We used a machine-learned model to estimate what the named method would give for every value below; these are not calculations or measurements. Some random noise has been added.

In this work, the bulk-to-interface segregation energy for the Ge-on-Si substitution where ScIr (relaxed from COD 1537629) meets Si(111) (remark: an idealized interface) at the ML-predicted r2SCAN level is -0.1 eV.
The ML-predicted HSE06 prediction for the neutral-pair binding energy of an interstitial O atom and Zr on a host lattice site in adjacent positions in the Si lattice is 1.50 eV.
In the ML-predicted HSE06 description of the first-neighbour pair formed by an extra Nb atom between lattice sites and an extra Mo atom between lattice sites in silicon (remark: all defects neutral), the defect-defect binding energy is about 1.03 eV.
We consider TiN(001) on Al-ended Ti2AlC(0001) (211 MAX structure) with H at 11.4 atoms per nm² trapped beneath the film (remark: this method has passed no lab check, and failed one on pairs that react), for which the ML-predicted r2SCAN+rVV10 separation energy per unit area (after relaxation, impurity kept on the side that minimizes the energy) is about 1.2 J/m².
According to ML-predicted HSE06, the defect-pair binding energy for a substitutional Hf atom as a nearest neighbour of a single Co interstitial in germanium (remark: all defects neutral) equals about 1.12 eV.
Q: What is the ML-predicted HSE06 binding energy (drop in energy from two distant neutral defects to one neutral pair) for an added Ti atom on top of the layer and the Nb adatom in adjacent positions in the monolayer WS2 lattice? A: about 1.32 eV.
